Within ML-r2SCAN+rVV10 with HSE06 band edges, Pm-3m Ti3InN(111) on R-3c Al2O3(01-12) (remark: this method failed a lab check) is found to have an electron barrier height of 3.31 eV.